Surrogate-model predictions

C (Fd-3m, No. 227), Zn_i diffusion, diamond-cubic, 1+ charge state by ML-predicted r²SCAN => migration barrier 0.97 eV
In2O3 (Ia-3, No. 206), B_i diffusion, bixbyite, 1+ charge state by ML-estimated r²SCAN => migration barrier 1.68 eV
SiO2 (P3221, No. 154), Fe_i diffusion, α-quartz, neutral charge state by ML-estimated HSE06 => migration barrier 0.34 eV
HfO2 (P21/c, No. 14), Cr_i diffusion, monoclinic, 2+ charge state by ML-r²SCAN => migration barrier 3 eV
Al2O3 (C2/m), Te migration by the vacancy mechanism, θ-phase, on O's site, paired with a vacancy of O, charge 0 by ML-predicted HSE06 => migration barrier 4.49 eV
WSe2 (P63/mmc, No. 194), Br_i diffusion, bulk 2H, 1+ charge state by ML-estimated r²SCAN => migration barrier 0.85 eV
GeO2 (P3121), Y migration by the interstitial mechanism, α-quartz, charge +1 by ML-HSE06 => migration barrier 0.75 eV
SiC (F-43m, No. 216), Zn_i diffusion, 3C, neutral charge state by ML-estimated r²SCAN => migration barrier 1.6 eV
WS2 (P63/mmc, No. 194), Y_i diffusion, bulk 2H, 3+ charge state by estimated HSE06 => migration barrier 1.36 eV
GaSb (F-43m), Ca migration by the vacancy mechanism, zinc-blende, on Ga's site, paired with a vacancy of Ga, charge -4 by ML-predicted HSE06 => migration barrier 2.18 eV
AlAs, Al-vacancy-assisted migration of Al-site Ba, 4- charge state by ML-predicted HSE06 => migration barrier 2.38 eV
CaF2 (Fm-3m, No. 225), La_i diffusion, fluorite-type, 3+ charge state by estimated HSE06 => migration barrier 2.71 eV